Estimated by a model fitted to DFT

Within surrogate hybrid DFT (HSE06), the Ti_Al-Nb_Al complex in alpha-Al2O3 in R-3c (remark: shallow levels aren't counted) is found to have a (0/-1) acceptor level above the valence band of 6.1 eV.

La on Zn's site next to Si on O's site in InGaZnO4 in P2/m (an ordered alloy) was studied in estimated hybrid DFT (HSE06), where its binding energy (positive means attraction) for (La_Zn–Si_O)^••••• formed from La_Zn^• + Si_O^•••• equals -1.1 eV.

Mo on Ga's site next to interstitial H in beta-Ga2O3 in C2/m was studied in ML-hybrid DFT (HSE06), where its binding energy (positive means attraction) for (Mo_Ga–H_i)^• formed from Mo_Ga^× + H_i^• equals 0.1 eV.

The P_Ga-Li_Ga complex in wurtzite GaN in P63mc was studied in surrogate hybrid DFT (HSE06), where its binding energy (positive means attraction) for neutral pair from neutral constituents equals 6.39 eV.

Within ML-estimated hybrid DFT (HSE06), the Na_i-Se_O complex in quartz (SiO2) in P3221 is found to have a binding energy (positive means attraction) for (Se_O–Na_i)^• formed from Se_O^× + Na_i^• of 0.03 eV.

In on Zr's site next to Nb on Zr's site in monoclinic ZrO2 in P21/c was studied in ML-predicted hybrid DFT (HSE06), where its binding energy (positive means attraction) for (In_Zr–Nb_Zr)^• formed from In_Zr^× + Nb_Zr^• equals 0.13 eV.

Interstitial vanadium diffusion in zircon-type ZrSiO4 in I41/amd (charge state +3) was studied in estimated hybrid DFT (HSE06), where its migration barrier equals 0.65 eV.

Within estimated hybrid DFT (HSE06), the N_i-Sr_Ga complex in ZB GaAs is found to have a binding energy (positive means attraction) for (Sr_Ga–N_i)^× formed from Sr_Ga′ + N_i^• of 0.8 eV.

Within ML-hybrid DFT (HSE06), interstitial Fe next to interstitial vanadium (V, which isn't a vacancy) in HfSiO4 in I41/amd (remark: shallow levels aren't counted) is found to have a (+3/+2) triple donor level above the valence band of 3 eV.

Within surrogate hybrid DFT (HSE06), the N_i-Zn_La complex in rhombohedral LaAlO3 is found to have a binding energy (positive means attraction) for (Zn_La–N_i)^•••• formed from Zn_La^• + N_i^••• of 1.85 eV.

Within ML-hybrid DFT (HSE06), Cd on Ge's site next to Zr on Ge's site in α-quartz GeO2 in P3121 (remark: shallow levels aren't counted) is found to have a (-1/-2) double acceptor level below the conduction band of 2.68 eV.

Within estimated hybrid DFT (HSE06), the Ga_La-B_La complex in hexagonal La2O3 is found to have a binding energy (positive means attraction) for neutral pair from neutral constituents of 0.44 eV.

Ni_i diffusion in bulk 2H-MoS2 in P63/mmc (charge state +1) was studied in ML-predicted DFT (r2SCAN), where its migration barrier equals 0.68 eV.

Within ML-predicted hybrid DFT (HSE06), the S_N-Fe_Si complex in beta-Si3N4 (remark: shallow levels aren't counted) is found to have a (-1/-3) transition level above the valence band of 5.59 eV.

The S_i-P_W complex in 2H-WS2 in P63/mmc was studied in ML-hybrid DFT (HSE06), where its binding energy (positive means attraction) for E_F at midgap equals 0.63 eV.

Within estimated DFT (r2SCAN), interstitial vanadium diffusion in zinc-blende ZnS in F-43m (charge state 0) is found to have a migration barrier of 1.1 eV.

The W_Hf-C_O complex in monoclinic HfO2 in P21/c was studied in estimated hybrid DFT (HSE06), where its binding energy (positive means attraction) for (C_O–W_Hf)^•••••••• formed from C_O^•••••• + W_Hf^•• equals -2.31 eV.

Within ML-estimated hybrid DFT (HSE06), the F_i-Ca_In complex in bixbyite In2O3 in Ia-3 is found to have a binding energy (positive means attraction) for (Ca_In–F_i)′′ formed from Ca_In′ + F_i′ of -0.02 eV.

The Sc_C-Al_Si complex in 4H-SiC was studied in estimated hybrid DFT (HSE06), where its binding energy (positive means attraction) for neutral pair from neutral constituents equals 1.98 eV.

Within ML-estimated DFT (r2SCAN), C migration by the interstitial mechanism in ZnTe in F-43m (zinc-blende, charge 0) is found to have a migration barrier of 0.71 eV.

Within estimated hybrid DFT (HSE06), B on Al's site next to interstitial Fe in wurtzite AlN in P63mc (remark: shallow levels aren't counted) is found to have a (+1/0) donor level above the valence band of 3.48 eV.

Within ML-predicted DFT (r2SCAN), Ni-vacancy-assisted migration of Ni-site O in fluorite-type NiSi2 in Fm-3m is found to have a migration barrier of 2.88 eV.

Within estimated hybrid DFT (HSE06), Zn on C's site next to a vacancy of C in C in Fd-3m is found to have a binding energy (positive means attraction) for (Zn_C–V_C)^• formed from Zn_C^• + V_C^× of 7.5 eV.

Interstitial C next to interstitial Ni in diamond cubic Si in Fd-3m was studied in ML-predicted hybrid DFT (HSE06), where its binding energy (positive means attraction) for E_F at the CBM equals 0.92 eV.